LuMn$_3$V$_4$O$_{12}$ (space group P$\bar{1}$, triclinic)
functional: ML-HSE06
Δn: 0.154

rhombohedral aluminium chloride (AlCl₃) (space group R3̄c, no. 167)
functional: ML-HSE06
Δn: 0.039

HgC10As2H8Br2 (space group Cmmm)
functional: ML-HSE06
Δn: 0.281

Pb$_4$Sc$_3$MnO$_{12}$ (space group Pm, monoclinic)
functional: ML-r²SCANh, of the electrons alone, at long wavelengths
Δn: 0.111

Ca$_5$Ge$_2$Ti$_3$O$_{15}$ (space group Pmm2, orthorhombic)
functional: ML-r2SCAN
Δn: 0.070

Pr$_4$Nd$_2$Zr$_3$O$_{15}$ (space group Pnma, orthorhombic)
functional: ML-r2SCAN
Δn: 0.022

Sm2ZrO5 (space group Pnma)
functional: ML-r²SCAN, of the electrons alone, at long wavelengths
Δn: 0.029

K$_4$O$_3$ (space group P2$_1$/m, monoclinic)
functional: ML-r²SCAN and r²SCAN+rVV10
Δn: 0.040